1. MoSe2 (molybdenum diselenide) [P63/mmc, #194], Ag in an interstitial position, defect formation energy minimized over growth conditions: ML-r2SCAN+rVV10 with HSE06 band edges (remark: further charges may be stable) defect formation energy with EF halfway between the VBM and CBM 1.74 eV
2. HfGeO4 [Cmmm], Ge migration by the vacancy mechanism, charge: 3, path: the easiest: ML-HSE06 on a learned potential's paths E_mig 2.32 eV